Surrogate-model predictions

Crystal & Functional & Remark & Result \\
\hline
In(101) in contact with V-ended SrVO$_3$(001) & ML-r2SCAN+rVV10 & this method has passed no lab check, and failed one on pairs that react & separation work 0.8 J m⁻² \\
YPt$_2$(110)/HfO$_2$(010) [Pbca] interface & ML-r2SCAN+rVV10 & this method failed a lab check: work of separation & ideal work of separation (W$_{sep}$) 2.11 J m⁻² \\
K$_2$UO$_4$(001)/KSmS$_2$(10$\bar{1}$4) interface & ML-r2SCAN+rVV10 & - & ideal work of separation (W$_{sep}$) 0.66 J m⁻² \\
Ca$_3$SnO(110)/BeF$_2$(10$\bar{1}$1) interface & ML-r2SCAN+rVV10 & - & ideal work of separation (W$_{sep}$) 1.24 J m⁻² \\
RbErO$_2$(10$\bar{1}$4)/hexagonal CdSe(11$\bar{2}$0) interface & ML-r2SCAN+rVV10 & - & ideal work of separation (W$_{sep}$) 0.62 J m⁻² \\
V$_2$B$_3$(010)/Nb$_2$C(100) interface & ML-r2SCAN+rVV10 & - & ideal work of separation (W$_{sep}$) 4.82 J m⁻² \\
SrGa$_4$(112)/cubic PbTiO$_3$(100) interface & ML-r2SCAN+rVV10 & this method failed a lab check: work of separation & ideal work of separation (W$_{sep}$) 1.01 J m⁻² \\
Re(0001) on LiGaO2(100) (β-NaFeO2 structure) & ML-r2SCAN+rVV10 & this method failed a lab check: a work of adhesion's change between two substrates & separation work 1.97 J m⁻² \\
Sr(111) in contact with OsB$_2$(110) & ML-r2SCAN+rVV10 & this method has passed no lab check, and failed one on pairs that react & separation work 2.16 J m⁻² \\
Ce(001) in contact with Sr-ended SrMoO$_3$(001) & ML-r2SCAN+rVV10 & this method has passed no lab check, and failed one on pairs that react & separation work 1.38 J m⁻² \\
SrHg(100)/VRh$_3$(111) interface & ML-r2SCAN+rVV10 & - & ideal work of separation (W$_{sep}$) 2.54 J m⁻² \\
Zr(0001) in contact with YAlO$_3$(001) & ML-r2SCAN+rVV10 & this method failed a lab check: a work of adhesion's change between two substrates & separation work 2.37 J m⁻² \\
trigonal SiO$_2$(01$\bar{1}$1)/RuSi(110) interface & ML-r2SCAN+rVV10 & - & ideal work of separation (W$_{sep}$) 1.56 J m⁻² \\
LaSeF(10$\bar{1}$0)/CaCN$_2$(01$\bar{1}$2) interface & ML-r2SCAN+rVV10 & - & ideal work of separation (W$_{sep}$) 0.53 J m⁻² \\
I4/mmm K2HgO2(110) on Fdd2 Ag2O3(010) & ML-r2SCAN+rVV10 & - & ideal work of separation (W$_{sep}$) 1.75 J m⁻² \\
Hf$_2$Si(101)/NbAs$_2$(20$\bar{1}$) interface & ML-r2SCAN+rVV10 & - & ideal work of separation (W$_{sep}$) 3.01 J m⁻² \\